Machine-learning estimates (not simulated directly).

crystal	space group	case	method	remark	result
(110) In2SeSi surface	I-42d	-	ML-r2SCAN meta-GGA	-	ionization potential 5.15 eV
MgY4N5	I4/m	(310) surface	ML-r2SCAN meta-GGA	-	E_vac − E_F 3.98 eV
Cd4O4S5ThY2	P-4m2	neutral O vacancy (VO), O-rich	ML-r2SCAN meta-GGA	-	defect formation energy 6.44 eV
YGa2 on top of AlGaN2(10-10)	-	-	ML-r2SCAN with HSE06 band edges	this method failed a lab check	barrier height Φ_Bn 1.74 eV